Surrogate-model predictions

ML-predicted HSE06 predicts that a Sb atom occupying an Al site next to Sc on the Al site in wurtzite AlN (remark: shallow levels aren't counted) has a transition level below conduction band (+2/+1) of 2.1 eV.